## Gd3SbO7 (Cmcm, No. 63)
ML-r2SCAN results
formation energy per atom: -3.16 eV atom⁻¹